# Estimates from a network trained on simulations for materials that may not exist

[ML-r²SCAN] BaSr2Ni2As8 (R3m), neutral Ba vacancy, Ba-rich: defect formation enthalpy ΔHf = 4.3 eV
[ML-r²SCAN] Hf8V12Co3As (P6322): K0 = 156 GPa
[ML-r2SCAN+rVV10 with HSE06 band edges] Al(111) [Fm-3m] contact to ThCu2P2(0001) [P-3m1] (remark: this method failed a lab check): n-type Schottky barrier height = -0.1 eV
[ML-r2SCAN with HSE06 band edges] Lu3Si5/3C-SiC(001) (remark: this method failed a lab check): n-type Schottky barrier height = 0.2 eV
[ML-r2SCAN+rVV10] GaThTe3 (R-3): enthalpy of formation = -0.9 eV/atom
[ML-r2SCAN+U] K2Zn4Mn2Si4O15 (Imm2) (remark: without LO-TO splitting): ω_max(Γ) = 1056 cm-1
[ML-r2SCAN+rVV10] K5Sn2Se5 (P-1), (111) face: E_surf = 0.3 J/m^2
[ML-r2SCAN+rVV10] amorphous Si65Mg35 oxynitride with 62% N (remark: a learned potential made the glass): density (d) = 2.9 g/cm^3
[ML-r2SCAN with HSE06 band edges] Zr2Ag on AlN(0001) (remark: this method failed a lab check): n-type Schottky barrier height = 2.8 eV
[ML-r²SCAN] Al8Cr3O15 (P2/m): enthalpy of formation = -2.9 eV/atom
[ML-r2SCAN with HSE06 band edges] ordered ZnGeAs1.5P0.5 (C2), carbon on the phosphorus site (C_P), in the growth that favours it most (remark: further charges may be stable): ΔHf (EF = E_VBM + Eg/2) = 1.8 eV
[an ML model of the study of a defect (r2SCAN, against HSE06's band edges)] cubic pyrochlore bismuth pyrotitanate, oxygen self-interstitial (O_i) (remark: further charges may be stable): mid-gap defect formation energy in the most favourable chemical-potential limit = 0.9 eV
[ML-r2SCAN with hybrid band edges] amorphous Si3N4/InGaSb2 gate stack (remark: a learned potential made the glass; this method failed a lab check): CBO (Si3N4 relative to InGaSb2) = 2.8 eV
[ML-r²SCAN] Na2Pt3Sb (R-3m): Drude plasma frequency = 4.5 eV
[ML-r2SCAN+rVV10] Ir(110)/1L-SnSe contact: unrelaxed interfacial cleavage energy = 3.8 J/m^2
[ML-r2SCAN+rVV10 with HSE06 band edges] Tl(10-10)/1L-MoS2 contact (remark: this method failed a lab check): n-type Schottky barrier height = 0.2 eV